CsSbO3 (Pn-3) by ML-r2SCAN with spin–orbit coupling => r²SCAN bandgap including SOC 2.63 eV
C10H12N2O5Ta (P21) by ML-r2SCAN with spin–orbit coupling => r²SCAN bandgap including SOC 3.28 eV
In5LiSi6Se11S9 (C2) by ML-r2SCAN with spin–orbit coupling => r²SCAN bandgap including SOC 2.24 eV
BiCs10Br13 (P31c) by ML-r2SCAN with spin–orbit coupling => r²SCAN bandgap including SOC 3.28 eV
Cd2KCs3Br8 (P-3m1) by ML-r2SCAN with spin–orbit coupling => r²SCAN bandgap including SOC 3.85 eV
Sr2Cs2O3 (C2/m) by ML-r2SCAN with spin–orbit coupling => r²SCAN bandgap including SOC 2.07 eV
K3Ta2S11 (C2/c) by ML-r2SCAN with spin–orbit coupling => r²SCAN bandgap including SOC 1.92 eV
BaAlO4B (Pccn) by ML-r2SCAN with spin–orbit coupling => r²SCAN bandgap including SOC 5.02 eV
IrAlF6 (C2/m) by ML-r2SCAN with spin–orbit coupling => r²SCAN bandgap including SOC 2.52 eV
PbHBr3 (Pna21) by ML-r2SCAN with spin–orbit coupling => r²SCAN bandgap including SOC 2.81 eV
SnInF4 (P-1) by ML-r2SCAN with spin–orbit coupling => r²SCAN bandgap including SOC 2.56 eV
NdNbO4 (Pna21) by ML-r2SCAN with spin–orbit coupling (remark: 4f levels left out) => r²SCAN bandgap including SOC 3.86 eV